# Predictions of a model fitted to DFT for real and hypothetical materials (not first-principles results)

Zr9Ti4B2N4 in P3m1, (10-13) surface by ML-PBEsol => γ_surf 1.99 J m⁻²
(100)-oriented YTaAl2Sb2 surface in I-42d, no. 122 by ML-r2SCAN => γ_surf 0.92 J m⁻²